Surrogate-model predictions for materials that may not exist.

At the ML-r2SCAN+rVV10 with HSE06 band edges level, a cubic ErSb(100) contact to tetragonal CdSnP<sub>2</sub>(101) (remark: this method failed a lab check; 4f levels left out) shows a φ<sub>Bn</sub> of 0.50 eV.
At the ML-r2SCAN+rVV10 with HSE06 band edges level, an orthorhombic AuSn<sub>4</sub>(010) contact to tetragonal TlInSe<sub>2</sub>(110) (remark: this method failed a lab check) shows a φ<sub>Bn</sub> of 0.32 eV.
At the ML-r2SCAN+rVV10 with HSE06 band edges level, a cubic Fe(110) contact to wolframite NiWO<sub>4</sub>(010) (remark: this method failed a lab check) shows a φ<sub>Bn</sub> of 0.62 eV.
According to ML-r2SCAN+rVV10 with HSE06 band edges, a cubic YMg(111) contact to orthorhombic CaTiO<sub>3</sub>(001) (remark: this method failed a lab check) has a φ<sub>Bn</sub> of 0.16 eV.
According to ML-r2SCAN+rVV10 with HSE06 band edges, a B2 PrMg(110) contact to trigonal Sm<sub>2</sub>O<sub>2</sub>Se(01-11) (remark: this method failed a lab check; 4f levels left out) has a φ<sub>Bn</sub> of 0.55 eV.
According to ML-r2SCAN+rVV10 with HSE06 band edges, P42/mnm TaO2(100) on Fm-3m PbTe(100) (remark: this method failed a lab check) has a φ<sub>Bn</sub> of -0.39 eV.
At the ML-r2SCAN+rVV10 with HSE06 band edges level, an orthorhombic CuTe(001) contact to orthorhombic BaB<sub>2</sub>Se<sub>6</sub>(001) (remark: this method failed a lab check) shows a φ<sub>Bn</sub> of 1.46 eV.
At the ML-r2SCAN+rVV10 with HSE06 band edges level, a L12 ThRh<sub>3</sub>(100) contact to hexagonal MoS<sub>2</sub>(0001) (remark: this method failed a lab check) shows a φ<sub>Bn</sub> of 0.64 eV.